Approximate values from a learned model for known or invented materials:

* bismuth gold hafnium telluride (BiAuHfTe4) (C2/m): ML-DFT (r2SCAN) average linear thermal expansion coefficient at 300 K 15 ×10⁻⁶ K⁻¹
* Sr-Zn-Al compound SrZn2Al (Pnma), (101) surface plane: ML-DFT (r2SCAN) WF 2.5 eV
* Y-Sc-Zn compound YScZn17 (R3m), (10-11) surface plane: ML-DFT (r2SCAN) WF 4.2 eV
* Y-Ga-Ba compound Y2Ga3Ba (Pmmn): ML-DFT (r2SCAN) room-temperature resistivity 108 uOhm cm
* silica (110) [I-42d]/Sr3BiN (100) stack: ML-r²SCAN+rVV10 with HSE06 band edges valence band discontinuity ΔE_v (positive if higher in the film) -5.7 eV
* ordered In0.5Al0.5P (P-4m2), native phosphorus interstitial (P_i): ML-r²SCAN with HSE06 band edges (remark: further charges may be stable) transition level ε(+/0) measured from the VBM 1.1 eV
* Si1−xGex (x = 0.3125)/Si1−xGex (x = 0.8125) heterostructure, (001) orientation, at the in-plane lattice constant of Si0.625Ge0.375: ML-HSE06 + SOC (remark: this method failed a lab check) valence band discontinuity ΔE_v (positive if higher in the first layer) -0.5 eV
* BeInGaSnN4 (Pc), (010) surface plane: ML-r²SCAN+rVV10 surface energy per unit area 1.7 J m⁻²
* amorphous La71Zr15Ti14 oxide: ML-r²SCAN with HSE06's shift (remark: a learned potential made the glass; this method failed a lab check) estimated optical gap E_opt from Tauc extrapolation 4.7 eV
* Cd3SeS2 (Cc), phosphorus substitutional on sulfur (PS), in the growth environment that most promotes this defect: ML-r²SCAN with HSE06 band edges (remark: further charges may be stable) ΔH_f (E_F = E_VBM + E_g/2) 1.1 eV
* CaB2O4 (Cc), (33-1) surface plane: ML-DFT (r2SCAN) ionisation energy 6.4 eV
* melt-quenched amorphous Sb24Ge10As6Se60: an ML model of a learned potential density 4.7 g/cc
* Sn4GeBi2Rh3Au8 (Pmm2): ML-DFT (r2SCAN) estimated bandgap energy 0.0 eV
* Ca2Y3Pt5 (P-43m), (100) surface: ML-DFT (r2SCAN) WF 3.4 eV
* Bi2H4S (R-3m): ML-DFT (r2SCAN) effective mass of a hole (m*_h) 0.4 mₑ
* copper (111)–strontium molybdate (001) interface: ML-r²SCAN+rVV10 with HSE06 band edges Φ_Bn 0.9 eV
* Pt-Cu-Zn compound PtCu5Zn4 (C2/m): ML-DFT (PBEsol) estimated bandgap energy 0.0 eV
* CPS (P2_1/c), (P_S + S_P) defect complex, charge: 0: ML-DFT (r2SCAN) total energy change on exchanging the positions of two nearby atoms 1.7 eV
* Ra6Ti5Hg6Sb6O37 (P1): ML-r²SCAN+U average electron effective mass 0.5 mₑ
* VNi2/silicon (111) interface: ML-r²SCAN with HSE06 band edges (remark: this method failed a lab check) Φ_Bn 0.6 eV
* SrClF (P4/nmm), tellurium substitutional on fluorine (TeF): ML-r²SCAN with HSE06 band edges (remark: further charges may be stable) transition level ε(0/-) measured from the VBM 3.6 eV
* Tm5Al2Si3PdPb3 (P6_322): ML-DFT (r2SCAN) Drude plasma energy ħΩ_p 2.4 eV
* TiZr6Mo (Amm2): ML-DFT (r2SCAN) shear modulus 38 GPa
* Y2MnO4(PO4) (P21): ML-r²SCAN+U formation energy from the elements -3.0 eV per atom